1. (10-14)-oriented rhombohedral gallium fluoride surface, from the bulk band edges: ML-DFT-HSE06 ionization energy 12.1 eV
2. InSb covered by a-Be2Al2O5: ML-r2SCAN with hybrid band edges (remark: a learned potential made the glass; this method failed a lab check) electron barrier height 4.0 eV
3. melt-quenched amorphous ZnO-TeO2-HfO2 (31 mol% TeO2 and 24 mol% HfO2, balance ZnO): ML-r2SCAN+rVV10 (remark: a learned potential made the glass) E-modulus 77 GPa
4. C22H30N2O12 (No. 2): ML-r2SCAN+rVV10 m_h* 10 m_0